Approximate values from a learned model for materials that may not exist.

C10H8ClNO (P-1, No. 2), (001) surface
functional: ML-r2SCAN+rVV10
E_vac − E_VBM: 5.44 eV

Ca3Al2Ge2 (Immm, No. 71)
functional: ML-r²SCAN
Drude plasma frequency: 2.60 eV

Li4CoIrO6 (C2), (11-1) surface
functional: ML-r²SCAN
E_vac − E_VBM: 4.27 eV

TlMgF3 (P6_3/mmc, No. 194)
functional: ML-r2SCAN+rVV10
estimated bandgap energy: 4.97 eV

InPt2Sn4 (Cmmm, No. 65)
functional: ML-r²SCAN
shear modulus: 27.0 GPa

SrSnO3/Ba0.5Sr0.5ZrO3 on LaGaO3(001)
functional: an ML model of a dielectric-dependent hybrid with spin–orbit coupling
remark: this method failed a lab check
conduction band discontinuity ΔE_c (positive if higher in Ba0.5Sr0.5ZrO3): 1.15 eV

TiMo7Ge16 (I4/mmm, No. 139), (110) surface
functional: ML-r²SCAN
E_surf: 1.59 J/m^2

AgAsTe3F6 (C2/m, No. 12)
functional: ML-r2SCAN+rVV10
hole effective mass: 1.15 mₑ

LiPdAl2 (Fm-3m)
functional: ML-r²SCAN
incompressibility: 114 GPa

K4TlSbCl12 (I41/amd), (103) surface, from the bulk band edges
functional: ML-HSE06
E_vac − E_VBM: 7.44 eV

HfRh/ZnO (10-10) contact
functional: ML-r2SCAN with HSE06 band edges
remark: this method failed a lab check
electron Schottky barrier: -0.30 eV

interface of KTaxSb1−xO3 (x = 0.5) with PbSnxTi1−xO3 (x = 0.5) on SrTiO3(001)
functional: an ML model of a dielectric-dependent hybrid with spin–orbit coupling
remark: this method failed a lab check
valence band discontinuity ΔE_v (positive if higher in KTa0.5Sb0.5O3): -1.50 eV

R-3m PtCoO2(11-20) on I-42d SiO2(101)
functional: ML-r2SCAN+rVV10
remark: this method failed a lab check
work of separation W_sep: 2.05 J/m^2

LaGa2/GaN (000-1) contact
functional: ML-r2SCAN with HSE06 band edges
remark: this method failed a lab check
electron Schottky barrier: 1.02 eV

Mg2In2Te5 (P21)
functional: ML-DD-r2SCANH with spin-orbit coupling
estimated bandgap energy: 2.20 eV

Zr3Al3N (Fd-3m, No. 227), (311) surface
functional: ML-RPBE
RPBE adsorption energy of OH: -2.15 eV

monolayer MoSSe (Se side down) on ZrSiS
functional: ML-r2SCAN+rVV10 with HSE06 band edges
remark: this method failed a lab check
electron Schottky barrier: 1.25 eV

PbInBr2Cl (Cmcm, No. 63)
functional: ML-r2SCAN+rVV10
conduction-band effective mass: 0.47 mₑ

film of Ta3Bi on a-ZrO2
functional: ML-r²SCAN
remark: a learned potential made the glass; this method failed a lab check
effective work function: 4.11 eV

Li5V4N8 (P1, No. 1), (01-1) surface
functional: ML-r²SCAN
E_surf: 1.02 J/m^2

Fe2GaAl (Fm-3m, No. 225), (210) surface
functional: ML-r²SCAN
work function: 4.31 eV

Zr9Mo4B (P6_3/mmc, No. 194)
functional: ML-r²SCAN
Drude plasma frequency: 1.82 eV

monolayer ZrSe2 on Cu3Au(111)
functional: ML-r2SCAN+rVV10
unrelaxed work of adhesion: 0.89 J/m^2

BeGeN2 (P-42c, No. 112), (112) surface
functional: ML-r²SCAN
E_surf: 2.51 J/m^2